{"formula": "interface between Ta₂B and ZnO(101̄0)", "xc": "ML-r2SCAN with HSE06 band edges", "remark": "this method failed a lab check", "φBn [eV]": -0.15}
{"formula": "amorphous SiO₂/HfO₂ interface modified by an oxide layer of 75 at.% Sm and 25 at.% Bi on a cation basis", "xc": "ML-r2SCAN", "remark": "a learned potential made the glass; this method failed a lab check; the HfO2 is largely crystalline", "shift in threshold voltage [V]": -0.601}